Output of a DFT surrogate (not first-principles results).

Calculations on the spinel ZnAl2S4(110)/hexagonal In2Se3(10-10) heterojunction with ML-r2SCAN+rVV10 with HSE06 band edges yield a valence offset (film less substrate) of -0.93 eV.
With ML-r2SCAN+rVV10 with HSE06 band edges, we obtain for Pnma Sb2Se3(101) on P63/mmc Li3P(0001) a valence offset (film less substrate) of -0.87 eV.